crystal & space group & system & method & result \\
\hline
tetragonal Ge2MgGa & P4/mmm & (001) facet & ML-r2SCAN & E_ads of H2O (r2SCAN) -0.45 eV \\
tetragonal Mg2HgZnS4 & I-4 & (100) facet & ML-RPBE & adsorption energy of atomic hydrogen at the GGA-RPBE level 0.83 eV \\
trigonal CaHg6RhSe4S4 & P3m1 & (11-20) facet & an ML model of the study of adsorption in HSE06+D4 (starting from r2SCAN's structures) & E_ads(F) from HSE06+D4 0.02 eV \\
tetragonal YHf2TaC2N2 & I4/mmm & (001) facet & ML-RPBE & adsorption energy of atomic hydrogen at the GGA-RPBE level 0.00 eV \\
triclinic Lu2GaRe2Cl4O9 & P-1 & (-111) facet & ML-RPBE & adsorption energy of atomic sulfur at the GGA-RPBE level 0.01 eV \\
rhombohedral K2HfS3 & R-3 & (2-1-13) facet & an ML model of the study of adsorption in HSE06+D4 (starting from r2SCAN+rVV10's structures) & energy of adsorption of CO from the D4-corrected HSE06 hybrid functional -0.64 eV \\
trigonal RbSc15Te16 & P-3m1 & (01-11) facet & ML-r2SCAN & r2SCAN-calculated chlorine adsorption energy ΔE_Cl -2.70 eV \\
PdAuSb4 & P21/c & (100) surface & ML-BEEF-vdW, on RPBE's structures & BEEF-vdW adsorption energy of CO -0.21 eV \\
tetragonal lithium thioantimonate & I-42m & (101) facet & ML-r2SCAN & r2SCAN-calculated sulfur adsorption energy ΔE_S 0.52 eV \\
orthorhombic Ba2Ra4Zn3O9 & Pnma & (011) facet & ML-RPBE & adsorption energy of atomic hydrogen at the GGA-RPBE level -0.15 eV \\
La5Sn2Te2 & Cmce & (100) surface & ML-RPBE & adsorption energy of atomic hydrogen at the GGA-RPBE level -0.67 eV \\
Rb2PrSbSe4 & P21/m & (10-1) surface & an ML model of the study of adsorption in HSE06+D4 (starting from r2SCAN's structures) & E_ads(H) from HSE06+D4 1.00 eV \\
TmZnAlGe2 & P3m1 & (11-20) surface & ML-r2SCAN & r2SCAN-calculated oxygen adsorption energy ΔE_O -1.58 eV \\
orthorhombic Ta2SiAgPd2C4 & Immm & (112) facet & ML-r2SCAN & E_ads of OOH (r2SCAN) 2.58 eV \\
hexagonal AlLa3 & P-6m2 & (0001) facet & ML-r2SCAN & r2SCAN-calculated sulfur adsorption energy ΔE_S -3.77 eV \\
tetragonal Hf6Sc3Pa3Sn3N4 & P4/nmm & (112) facet & ML-RPBE & adsorption energy of atomic nitrogen at the GGA-RPBE level -2.74 eV \\
orthorhombic MnNi3Zn2 & Pmmm & (112) facet & ML-r2SCAN & r2SCAN-calculated hydrogen adsorption energy ΔE_H -0.84 eV \\
orthorhombic La5Si2As & C222 & (111) facet & an ML model of the study of adsorption in HSE06+D4 (starting from r2SCAN's structures) & E_ads(H) from HSE06+D4 -1.13 eV \\
monoclinic KAu3Pb6 & P21/m & (110) facet & ML-r2SCAN & r2SCAN-calculated sulfur adsorption energy ΔE_S -0.69 eV \\
cubic PdTl2 & Pa-3 & (100) facet & ML-RPBE & energy of adsorption of CO (GGA-RPBE) -0.47 eV \\
Ni2Au2Ge & P3m1 & (11-20) surface & ML-RPBE & energy of adsorption of CH3 (GGA-RPBE) 0.94 eV \\
cubic zirconium carbide & Fm-3m & (100) facet & ML-r2SCAN & E_ads of CO (r2SCAN) -1.31 eV \\
rhombohedral ZrNiAg4 & R3m & (10-11) facet & an ML model of the study of adsorption in HSE06+D4 (starting from r2SCAN's structures) & E_ads(H) from HSE06+D4 -0.61 eV \\
trigonal Hf2TaC & P-3m1 & (01-13) facet & ML-RPBE & adsorption energy of atomic nitrogen at the GGA-RPBE level -2.94 eV \\